* I41/amd YSi2(103) on R-3 MgTiO3(0001): ML-r2SCAN+rVV10 (remark: this method failed a lab check) work of separation 0.9 J/m²